Estimates from a network trained on simulations (not calculations)

ML-r²SCAN+U gives Cr2N2Nb10O21V3 [Cmce] (remark: without LO-TO splitting) a highest-frequency Γ mode without LO–TO splitting of 769 cm-1.